# Machine-learning estimates for materials that may not exist (not first-principles results)

ML-r²SCAN+rVV10 run on Bi1 Cl6 Cs1 K2 (No. 146) finished: energy separation between the two highest valence bands = 0.610 eV
ML-r²SCAN run on Au1 H3 Sr1 (No. 15) finished: energy separation between the two highest valence bands = 0.242 eV